Learned estimates of DFT results for possibly hypothetical materials:

| Crystal | Symmetry | Functional | Remark | Result |
|---|---|---|---|---|
| Cr(110) on Si2N2O(110) (sinoite structure) | - | ML-r2SCAN+rVV10 with HSE06 band edges | - | n-type barrier height 3.76 eV |
| single-layer GaTe contacted by Cd(10$\bar{1}$0) | - | ML-r2SCAN+rVV10 | - | unrelaxed W$_{sep}$ 0.32 J/m2 |
| Ta$_3$Ti$_5$Ba$_3$NaO$_{21}$ | Cmc2$_1$ | ML-r2SCAN meta-GGA | - | isotopically pure average lattice thermal conductivity at room temperature (r2SCAN, BTE) 1.95 W/mK |
| PdY$_4$O$_8$(100) surface | Cmmm | ML-r2SCAN+U+rVV10 | - | ionization potential (IP) 4.84 eV |
| I4/mmm HfH$_2$(101)/R$\bar{3}$m Ba$_3$As$_2$O$_8$(0001) Schottky contact | - | ML-r2SCAN+rVV10 with HSE06 band edges | this method failed a lab check | n-type barrier height 1.34 eV |
| Se2Al | R-3m | ML-r2SCAN+rVV10 | - | E$_{form}$ -0.68 eV atom⁻¹ |
| HgSr$_2$Ge | Fm$\bar{3}$m | ML-r2SCAN meta-GGA | - | B$_0$ 36.5 GPa |
| TiO$_2$-Nb$_2$O$_5$ glass (25.8 mol% Nb$_2$O$_5$, balance TiO$_2$) | - | ML-r2SCAN meta-GGA | a learned potential made the glass | static relative permittivity ε$_r$ 28.7 |